Rough figures, taken from calculations and perturbed at random

## zinc-blende ZnS, V_Zn defect and substitutional Na on the Zn site side by side
approximate HSE06 results
remark: the host may rearrange around Na_Zn–v_Zn(0); Na_Zn–v_Zn can rearrange into a lower defect
binding energy (positive if they attract) (between neutral defects): 1.04 eV

## wurtzite AlN, nearest-neighbour configuration of Hf occupying one Al site and a single Ga atom replacing Al
approximate HSE06 results
position of the +1/0 level above the VBM: 4.96 eV

## wurtzite GaN, B on Ga's site next to C on N's site
approximate HSE06 results
complex binding energy for total charge 0: 0.21 eV

## 4H-SiC (P63mc), F at an interstitial site immediately neighbouring the P-on-C substitution
approximate HSE06 results
neutral binding energy: 3.98 eV